ML-r2SCAN+rVV10 gives a NiSb(10-10)/TiC(100) junction a ΔΦ (NiSb relative to TiC) of 0.13 eV.
ML-r2SCAN+rVV10 gives a Pm(0001)/Pt(100) junction, fit 4 a ΔΦ (Pm relative to Pt) of -2.41 eV.
ML-r2SCAN+rVV10 gives a Ni2Ge(001)/NbP(001) junction a ΔΦ (Ni2Ge relative to NbP) of 0.56 eV.
ML-r2SCAN+rVV10 predicts that a Zr(10-10)/Ni3Se2(01-12) junction, fit 4 has a ΔΦ (Zr relative to Ni3Se2) of -0.91 eV.
ML-r2SCAN+rVV10 gives a LaPt2(111)/TiN(100) junction, fit 2 a ΔΦ (LaPt2 relative to TiN) of 1.01 eV.
ML-r2SCAN+rVV10 gives Fm-3m TaC(100) on Pm-3m PdCu3(111) a ΔΦ (TaC relative to PdCu3) of -1.36 eV.
ML-r2SCAN+rVV10 predicts that an YB12(100)/cubic TaN(100) junction has a ΔΦ (YB12 relative to TaN) of 1.87 eV.
ML-r2SCAN+rVV10 gives a TbZn(111)/LaRh2(100) junction, fit 2 a ΔΦ (TbZn relative to LaRh2) of -0.23 eV.
ML-r2SCAN+rVV10 predicts that a MoC(10-10)/Ni2Si(100) junction has a ΔΦ (MoC relative to Ni2Si) of 0.85 eV.
ML-r2SCAN+rVV10 gives a ThGe(100)/TiN(100) junction a ΔΦ (ThGe relative to TiN) of 1.06 eV.
ML-r2SCAN+rVV10 gives a Nb(110)/YH2(111) junction, fit 3 a ΔΦ (Nb relative to YH2) of 1.81 eV.
ML-r2SCAN+rVV10 gives a MgCu2(111)/NbSe2(0001) junction a ΔΦ (MgCu2 relative to NbSe2) of -1.61 eV.
ML-r2SCAN+rVV10 gives a Pt5Se4(001)/TiC(100) junction a ΔΦ (Pt5Se4 relative to TiC) of 0.72 eV.
ML-r2SCAN+rVV10 gives Fm-3m ZrC(100) on Fm-3m Co2FeAl(111), fit 4 a ΔΦ (ZrC relative to Co2FeAl) of 0.02 eV.
ML-r2SCAN+rVV10 gives Ccce AuSn4(001) on P63/mcm Hf5Al3N(0001), fit 3 a ΔΦ (AuSn4 relative to Hf5Al3N) of 0.52 eV.
ML-r2SCAN+rVV10 predicts that a Bi4Se3(0001)/TiAl3(101) junction has a ΔΦ (Bi4Se3 relative to TiAl3) of 0.23 eV.
ML-r2SCAN+rVV10 gives a CrB(010)/TiSi2(111) (Fddd) junction, fit 2 a ΔΦ (CrB relative to TiSi2) of -0.34 eV.
ML-r2SCAN+rVV10 predicts that a CoSi2(111)/Nb3B2(100) junction has a ΔΦ (CoSi2 relative to Nb3B2) of 1.43 eV.
ML-r2SCAN+rVV10 gives a Mo5Si3(101)/Bi(0001) junction a ΔΦ (Mo5Si3 relative to Bi) of 0.36 eV.
ML-r2SCAN+rVV10 gives P4/mmm BaNb7O9(001) on R-3m Sb(01-15) a ΔΦ (BaNb7O9 relative to Sb) of -1.47 eV.
ML-r2SCAN+rVV10 predicts that a CaAg(010)/Ta(110) junction has a ΔΦ (CaAg relative to Ta) of -2.17 eV.
ML-r2SCAN+rVV10 predicts that a Ni3P(110)/Cu(100) junction has a ΔΦ (Ni3P relative to Cu) of 0.27 eV.
ML-r2SCAN+rVV10 gives a Hf2Ge(101)/TiN(100) junction a ΔΦ (Hf2Ge relative to TiN) of 0.73 eV.
ML-r2SCAN+rVV10 predicts that a Ni3S2(10-11)/Nb2Se(100) junction has a ΔΦ (Ni3S2 relative to Nb2Se) of 0.80 eV.
ML-r2SCAN+rVV10 gives a Ra(110)/Ti2AlC(0001) junction a ΔΦ (Ra relative to Ti2AlC) of -2.35 eV.
ML-r2SCAN+rVV10 predicts that Fm-3m Pt(100) on Pm-3m FeCo(110) has a ΔΦ (Pt relative to FeCo) of 0.76 eV.
ML-r2SCAN+rVV10 predicts that P6/mmm LaCu2(10-11) on Fm-3m Rh(111) has a ΔΦ (LaCu2 relative to Rh) of -2.10 eV.
ML-r2SCAN+rVV10 gives a LaPt2(111)/FeSn2(110) junction a ΔΦ (LaPt2 relative to FeSn2) of -0.83 eV.
ML-r2SCAN+rVV10 gives a ScPt(110)/MnPt(101) junction, fit 3 a ΔΦ (ScPt relative to MnPt) of -1.25 eV.
ML-r2SCAN+rVV10 gives a Cu3Sn(100)/CoAl(110) junction a ΔΦ (Cu3Sn relative to CoAl) of -0.31 eV.
ML-r2SCAN+rVV10 predicts that a Mo2C(010)/TiSi(001) junction, fit 2 has a ΔΦ (Mo2C relative to TiSi) of 0.38 eV.
ML-r2SCAN+rVV10 predicts that a TiGe2(010)/Ta2Ni(211) junction has a ΔΦ (TiGe2 relative to Ta2Ni) of 0.17 eV.